Au21Cu9Fe5Ti4Zr (P4/mmm, no. 123) by ML-DFT-r2SCAN => plasma frequency 3.62 eV
tetragonal Sn(100) on a SnSe(100) (Pnma) substrate by ML-r2SCAN+rVV10 with HSE06 band edges (remark: this method failed a lab check) => electron barrier 0.41 eV